To the reader: each result here is what a machine-learned model estimates the named functional would give, not a calculation or measurement. Some random noise has been added.

The value we adopt for the ML-predicted HSE06 defect-pair binding energy (all species neutral, positive for attraction) of a defect pair in ML WS2 with a single Nb adatom next to the Zn adatom is about 1.8 eV.
For a single Au adatom and one P atom in place of a host Te atom side by side in ML MoTe2, the pair binding strength (energy by which the neutral pair lies below its separate neutral constituents) expected from ML-predicted HSE06 is 1.9 eV.
With exchange and correlation described by ML-predicted HSE06, the binding energy (positive if they attract) (between neutral defects) for Cr on Si's site next to F on O's site in α-quartz SiO2 (P3221) is 5.1 eV.
The ML-predicted HSE06 number for the binding energy of the added interstitial of the defect in diamond cubic Si (Fd-3m) made by adding the C_i defect to a vacancy decorated with three S on adjacent substitutional sites (remark: all defects neutral) is about 1.5 eV.
With exchange and correlation described by ML-predicted r2SCAN, the interfacial work of separation (both surfaces relaxed, impurity retained by the one that binds it more strongly) for Au(001) in contact with O-terminated PtCoO2(0001) across an interface containing 1.3e15 atoms/cm² of C (remark: not checked against measurements) is 0.5 J m⁻².
The table lists the ML-predicted HSE06 binding energy (neutral defects, energy cost of separating the pair) for the Cu-Sr pair (Cu_i–Sr_Si) in diamond cubic Si (Fd-3m) as 2.5 eV.
The ML-predicted r2SCAN+rVV10 functional places the interfacial work of separation (both surfaces relaxed, impurity retained by the one that binds it more strongly) for the TiN(001)/B-terminated MgB2(0001) stack with F at 6.1 atoms per nm² between the layers (remark: this method has passed no lab check, and failed one on pairs that react) at 0.74 J m⁻².
We report the ML-predicted r2SCAN interface segregation energy (lowest-energy interface site minus semiconductor bulk site) for the Fe_i defect at the Si(110) face beneath a layer of Y (remark: an idealized interface) as -2.6 eV.
[ML-predicted HSE06] The total binding energy for the TeSeV cluster in Si-I (remark: all defects neutral) is 6.2 eV.
When an extra F atom on the monolayer and an added O atom on top of the layer in adjacent positions in the ML WS2 lattice is treated with ML-predicted HSE06, the binding energy (separated minus paired, all defects neutral) is 1.27 eV.
